ML estimates

Formula	Space group	Method	Valence spin splitting coefficient α [eV Å]
K4Bi3SbO12	R-3, rhombohedral	ML-r²SCAN+SOC	0.0000
Mg2(CN2)3	R-3c, rhombohedral	ML-r²SCAN+SOC	0.0000
K2Sr5PbBr6Cl8	P1, triclinic	ML-r²SCAN+SOC	0.0843
Pb2Sb2S5	P-3m1, trigonal	ML-r²SCAN+SOC	0.0000
radium uranium titanium oxide RaUTiO6	P21/c, monoclinic	ML-r²SCAN+SOC	0.0000
PuBr2Cl2	Cmmm, orthorhombic	ML-r²SCAN+SOC	0.0000
Mg4H6BrClO6	C2, monoclinic	ML-r²SCAN+SOC	0.0831
francium cesium strontium chloride FrCsSr2Cl6	Pc, monoclinic	ML-r²SCAN+SOC	0.0942
NaLiTi2P2O10	Pnma, orthorhombic	ML-r²SCAN+SOC	0.0000
FrCuH4	P4/mbm	ML-r²SCAN+SOC	0.0000
cesium yttrium zirconium selenide Cs2Y2ZrSe6	C2/m, monoclinic	ML-r²SCAN+SOC	0.0000
rubidium lead oxide Rb2PbO3	P63/mcm, hexagonal	ML-r²SCAN+SOC	0.0000
Hf(SO4)2	C2/m, monoclinic	ML-r²SCAN+SOC	0.0000
lithium calcium vanadium oxide LiCaVO4	Cmcm, orthorhombic	ML-r²SCAN+SOC	0.0000
LaAg2AsSe4	Imma, orthorhombic	ML-r²SCAN+SOC	0.0000
K2PdP2	Cmcm	ML-r²SCAN+SOC	0.0000